These calculated values have been blurred a little, so none is exact

Crystal & Space group & Case & Method & Remark & Result \\
\hline
zinc-blende ZnSe & F-43m & Al_Zn substitutional defect and the Se vacancy on neighbouring sites & approximate HSE06 & the host may rearrange around Al_Zn–v_Se(0) & binding energy in the neutral charge state -0.02 eV \\
hexagonal GaN & - & Li_i interstitial beside P at a N site & approximate HSE06 & - & binding energy (positive if they attract) (between neutral defects) 0.06 eV \\
rutile GeO2 & - & +4 state of Ti atom at an interstitial site & approximate r2SCAN & In r2SCAN a form with the displaced host atom further from the guest, or the host further rearranged, lies up to 0.3 eV below the lowest compact form & hopping barrier for long-range diffusion (along [0 0 1]) 1.14 eV \\
CaF2 & - & Al atom at an interstitial site in the +3 charge state, fluorite-type & approximate HSE06 & 2 of the search's elastic bands or relaxations gave no result, which could hide a lower path & migration barrier (in all three dimensions) 2.24 eV \\
rock-salt MgO & - & N_O substitutional defect as a nearest neighbour of the Li_Mg substitutional defect & approximate HSE06 & - & transition level above valence band (0/-1) 2.04 eV \\
bulk hexagonal BN & - & complex of aluminum replacing a boron atom and an oxygen atom occupying a nitrogen site & approximate HSE06 & - & pair binding energy at total charge -1 3.77 eV \\
β-Ga2O3 & - & F_O-In_Ga pair & approximate HSE06 & - & E_B (neutral) 0.15 eV \\
monoclinic HfO2 & - & nearest-neighbor pair of a hydrogen atom at an interstitial site and niobium in place of one hafnium atom & approximate HSE06 & - & 0/-1 charge-state transition energy above the VBM 4.25 eV \\
InP & F-43m & Na_int, q = +1, zinc-blende & approximate r2SCAN & - & migration barrier (in all three dimensions) 0.78 eV \\
α-Al2O3 & - & Cl on O's site next to F on O's site & approximate HSE06 & - & +2/0 thermodynamic level below the CBM 0.86 eV \\
rutile TiO2 & - & nearest-neighbor pair of a vacant Ti site and a Nb_Ti substitution & approximate HSE06 & sensitive to the host's soft mode; the host may rearrange around Nb_Ti–v_Ti(+1); the host may rearrange around v_Ti(0) & stabilization energy of the pair in Nb_Ti(+1) + v_Ti(0) → Nb_Ti–v_Ti(+1) -0.36 eV \\
zinc-blende SiGe & - & single B atom replacing Si and a vacant Si site side by side, an ordered alloy & approximate HSE06 & B_Si–v_Si(-3) can rearrange into a lower defect; B_Si–v_Si can rearrange into a lower defect & E(-2/-3) − E_VBM 0.41 eV \\
InGaZnO4 & P2/m & interstitial Ti atoms with charge +4, ordered crystalline & approximate r2SCAN & In r2SCAN a form with the displaced host atom further from the guest, or the host further rearranged, lies up to 0.9 eV below the lowest compact form & migration barrier (along [0 1 0]) 1.56 eV \\
diamond & - & nearest-neighbour pair of Sn at a site normally held by C and the C_i defect & approximate HSE06 & Sn_C–C_i(0) may not be converged; Sn_C–C_i(-1) may not be converged & transition level above valence band (0/-1) 2.76 eV \\
wurtzite AlN & P63mc & Mg on Al's site next to Sc on Al's site & approximate HSE06 & - & energy lowering upon pairing, Mg_Al(0) + Sc_Al(0) → Mg_Al–Sc_Al(0) 0.09 eV \\
wurtzite ZnO & - & Ga replacing a Zn atom beside Ag replacing a Zn atom & approximate HSE06 & - & binding energy for E_F pinned at the conduction band's bottom 0.91 eV \\
zinc-blende ZnTe & - & S(i) in the -2 charge state & approximate r2SCAN & - & hopping barrier for long-range diffusion (in all three dimensions) 0.6 eV \\
monoclinic ZrO2 & P21/c & C_O-Ca_Zr pair & approximate HSE06 & the host may rearrange around C_O–Ca_Zr(+2); the host may rearrange around C_O–Ca_Zr(+1) & thermodynamic +2/+1 level above the valence band 3.23 eV \\
ZrSiO4 & - & mobile interstitial Ge [0], zircon-type & approximate r2SCAN & - & energy barrier for diffusion (excluding formation) (along [0 0 1]) 0.42 eV \\
TiSi2 & Fddd & Ga_Ti–V_Ti complex, C54 & approximate r2SCAN & - & migration enthalpy (along [1 0 -1]) 3.28 eV \\
diamond cubic Si & - & interstitial Fe immediately neighbouring substitutional Al on the Si site & approximate HSE06 & - & energy released by the reaction Al_Si(-1) + Fe_i(+1) → Al_Si–Fe_i(0) 1.31 eV \\
cubic Y2O3 & - & F_O-Hf_Y complex & approximate HSE06 & - & pair binding energy (F_O(-1) + Hf_Y(+1) → F_O–Hf_Y(0)) 0.11 eV \\
α-quartz SiO2 & - & aluminum replacing a silicon atom paired with zirconium at a silicon site & approximate HSE06 & the host may rearrange around Al_Si–Zr_Si(+1) & binding energy at E_F = the valence band's top 0.54 eV \\
4H-SiC & P63mc & nearest-neighbor pair of a Si vacancy and Cl substituting for C & approximate HSE06 & v_Si(-4) may not be converged; v_Si can rearrange into a lower defect & binding energy for E_F pinned at the conduction band's bottom 5.47 eV \\
zinc-blende CdTe & F-43m & Na on Cd's site next to P on Te's site & approximate HSE06 & the host may rearrange around Na_Cd–P_Te(0); a lower state of Na_Cd–P_Te(0) may be missing; the host may rearrange around P_Te(+1) & energy released by the reaction Na_Cd(-1) + P_Te(+1) → Na_Cd–P_Te(0) 0.61 eV \\
beta-Si3N4 & - & vacancy of Si next to interstitial O & approximate HSE06 & v_Si–O_i(-2) can rearrange into a lower defect; v_Si–O_i can rearrange into a lower defect & (-2/-3) level measured from the valence band maximum 2.75 eV \\
germanium & - & nearest-neighbor pair of a missing Ge atom and B replacing a Ge atom & approximate HSE06 & - & transition level above valence band (-2/-3) 0.77 eV \\
zinc-blende GaAs & - & B_Ga-Ga_As pair & approximate HSE06 & B_Ga–Ga_As can rearrange into a lower defect & neutral binding energy 0.83 eV \\
Hf0.5Zr0.5O2 in hafnia's polar orthorhombic form, with Hf and Zr in alternate (001) planes & - & Al occupying one Hf site immediately neighbouring an extra H atom between lattice sites & approximate HSE06 & - & 0/-2 level relative to the VBM 4.88 eV \\
bulk 2H-WSe2 & - & H atom at an interstitial site beside a H atom at an interstitial site & approximate HSE06 & - & ε(+2/0) − E_V 0.16 eV \\
Y3Al5O12 & Ia-3d & migration of interstitial Ru, garnet, charge +4, unpaired electrons: 2 & approximate HSE06 & In r2SCAN a form with the displaced host atom further from the guest, or the host further rearranged, lies up to 0.2 eV below the lowest compact form & rate-limiting migration barrier (in all three dimensions) 1.82 eV \\
Rh & Fm-3m & Co migration by the vacancy mechanism, fcc, on Rh's site, paired with a vacancy of Rh & approximate r2SCAN & - & migration enthalpy (in all three dimensions) 1.52 eV \\